Surrogate-model predictions

rutile SnO2, complex of phosphorus substituting for oxygen and silicon at a tin site | ML-estimated HSE06 | binding energy (positive if they attract) (P_O(0) + Si_Sn(0) → P_O–Si_Sn(0)) 0.86 eV
β-Si₃N₄, vanadium in an interstitial position complexed with a substitutional O impurity at the N site | estimated HSE06 hybrid DFT | binding energy Eb for O(N)⁰ + vanadiumᵢ⁰ → (O(N)–vanadiumᵢ)⁰ (energy cost of separating the pair) 1.89 eV
monoclinic HfO2, complex of an Al_Hf substitution and an O_i interstitial | ML-HSE06 | complex binding energy, Al_Hf(0) + O_i(+2) → Al_Hf–O_i(+2) 1.24 eV
fluorite CaF2, Mg-on-Ca substitution in the first coordination shell of the Na-on-Ca substitution | ML-predicted HSE06 | binding energy (attraction positive) for Mg_Ca(0) + Na_Ca(-1) → Mg_Ca–Na_Ca(-1) 0.16 eV
zinc-blende AlAs in F-43m, Mg in place of one Al atom next to a vacant Al site | ML-HSE06 | binding energy for E_F pinned at mid-gap -0.07 eV
HfZrO4 in Pc, nearest-neighbour pair of Si substituting for Hf and substitutional Be on the Hf site, an ordered alloy | ML-estimated HSE06 | binding energy for E_F pinned at mid-gap 0.76 eV
h-boron nitride, defect pair of Cl at the N position and vanadium in an interstitial position | ML-estimated HSE06 | complex binding energy (Cl_N^0 + vanadium_i^1+ → (Cl_N–vanadium_i)^1+, > 0 is attractive) 2.18 eV
4H-SiC, interstitial H atom as a nearest neighbour of the Ni interstitial | ML-estimated HSE06 | binding energy of the complex formed via H_i(+1) + Ni_i(+1) → H_i–Ni_i(+2) -0.19 eV
SiGe, ordered as zinc blende (the real alloy is random), complex of a single Ga atom replacing Ge and the Pd-on-Ge substitution at nearest-neighbour separation | estimated HSE06 | stabilization energy of the pair in Ga_Ge(-1) + Pd_Ge(+1) → Ga_Ge–Pd_Ge(0) 0.37 eV
bulk 2H-WSe2, Li at an interstitial site and Cl occupying one Se site side by side | estimated HSE06 | binding energy (positive if they attract) (Fermi level at mid-gap) -0.38 eV
hexagonal GeO2, nearest-neighbour configuration of Sn occupying one Ge site and Sn on the Ge sublattice | estimated HSE06 | complex binding energy, Sn_Ge(0) + Sn_Ge(+1) → Sn_Ge–Sn_Ge(+1) 0.14 eV
zinc-blende GaAs in F-43m, O atom at an interstitial site beside a Cu atom occupying a Ga site | ML-HSE06 | fixed-charge binding energy (q = -2) 0.03 eV
Si2N2O in Cmc21, C_O substitution next to In on the Si site | ML-HSE06 | fixed-charge binding energy for C_O(0) + In_Si(-1) → C_O–In_Si(-1) -0.05 eV
rhombohedral LaAlO3, single Mn atom replacing Al in the first coordination shell of Mn on the La sublattice | ML-estimated HSE06 | binding energy when E_F lies at the valence band's top -0.48 eV
bixbyite Y2O3, Be_Y-O_i complex | surrogate HSE06 | energy released by the reaction Be_Y(-1) + O_i(-2) → Be_Y–O_i(-3) -0.31 eV
silicon, Bi_Si-Co_i pair | ML-predicted HSE06 | charge-conserving binding energy for Bi_Si(+1) + Co_i(0) → Bi_Si–Co_i(+1) -0.03 eV